Q: What does ML-r2SCAN+rVV10 give for TaPdTe5 [Cmcm]?
A: The E_form is -0.37 eV atom⁻¹.

Task: estimate the ML-r²SCAN result for LaInGe2 [Pnma].
Answer: plasma energy ħω_p 2.32 eV

Q: What does an ML model of a dielectric-dependent hybrid + spin-orbit coupling give for the LaInO3/NaNbO3 heterojunction, pseudomorphic on KTaO3(001) (remark: this method failed a lab check)?
A: The valence band step from NaNbO3 to LaInO3 is 0.11 eV.

Q: What does ML-r2SCAN+rVV10 with HSE06 band edges give for AlAs(100) (F-43m) covered by YF3(010) (Pnma), fit 2?
A: The valence band step from AlAs to YF3 is -6.37 eV.

Task: estimate the ML-r2SCAN+U result for NaYCu6O8 [Pm-3] (remark: without LO-TO splitting).
Answer: highest Γ-point phonon frequency 599 1/cm

Task: estimate the ML-r2SCAN with HSE06's shift result for amorphous Si37Al36B27 oxynitride with 51% N (remark: a learned potential made the glass; this method failed a lab check).
Answer: estimated Eg (Tauc) 5.02 eV

Task: estimate the ML-r2SCAN and r2SCAN+rVV10 result for Li5PS4Cl2 [Amm2].
Answer: electronic dielectric constant 3.32

Task: estimate the ML-r2SCAN and r2SCAN+rVV10 result for MnZn2Co2GeO6 [P-1].
Answer: static dielectric constant ε0 10.8

Q: What does ML-r²SCAN give for Pt7Ge3 [P1]?
A: The E_form is -0.33 eV atom⁻¹.

Q: What does ML-r2SCAN+rVV10 give for R-3m KDyS2(10-11) on P63mc MoN(10-10) (remark: this method failed a lab check)?
A: The work of separation W_sep is 1.10 J m-2.

Task: estimate the ML-r2SCAN+rVV10 with HSE06 band edges result for Fm-3m Pd(100) on Pmn21 Cu2HgSiSe4(010) (remark: this method failed a lab check).
Answer: Schottky barrier to the conduction band 0.24 eV

Q: What does an ML model of the study of adsorption in HSE06+D4 (starting from r2SCAN+rVV10's structures) give for Sr6AuSi (001) [Pmm2]?
A: The H* adsorption energy ΔE_ads (hybrid DFT, HSE06+D4) is -0.78 eV.

Task: estimate the ML-r²SCAN result for Zr2Pd/AlGaN2(000-1).
Answer: interface energy E_int -0.68 J m-2

Task: estimate the ML-r2SCAN on a learned potential's paths result for diffusion of interstitial Co in MnCoSi [Pnma] (path: the easiest).
Answer: migration energy 1.02 eV

Task: estimate the ML-r2SCAN+rVV10 result for YTiGa2 [P4/mmm].
Answer: modulus of rigidity 47.8 GPa

Q: What does ML-HSE06 give for interstitial Sb in InSb [F-43m] (remark: further charges may be stable)?
A: The (0/+1) donor level above the valence band is 0.30 eV.

Q: What does ML-r2SCAN with hybrid band edges give for amorphous Al0.7Hf0.3S1.65 on monolayer WS2 (remark: a learned potential made the glass; this method failed a lab check)?
A: The conduction band step from WS2 to Al0.7Hf0.3S1.65 is 1.07 eV.

Task: estimate the ML-r²SCAN result for NaLi11P4 [R-3m] (at 300 K).
Answer: isotopically pure κph 2.27 W/(m·K)

Task: estimate the ML-r2SCAN+rVV10 result for SnO2(101) (P42/mnm) covered by PdF4(010) (Fdd2), fit 2 (remark: this method failed a lab check).
Answer: work of separation W_sep 1.57 J m-2

Q: What does ML-r2SCAN on a learned potential's paths give for Se vacancy hopping in NiSc2Se4 [Fd-3m] (path: the easiest)?
A: The migration energy is 1.05 eV.

Q: What does ML-r²SCAN give for MgGa2TeS6 [C2/c]?
A: The bulk modulus B is 55 GPa.

Q: What does ML-r2SCAN+rVV10 give for SrZn2SnBi [P4/nmm]?
A: The E_form is -0.39 eV atom⁻¹.

Task: estimate the ML-r2SCAN with HSE06's shift result for glassy germanium-arsenic-antimony-tellurium (21 at.% Ge, 43 at.% As, 17 at.% Sb and 19 at.% Te) (remark: a learned potential made the glass; this method failed a lab check).
Answer: estimated Eg (Tauc) 0.44 eV

Task: estimate the ML-r²SCAN result for the (201) surface of Ba2TaO5 [P1].
Answer: IP 4.77 eV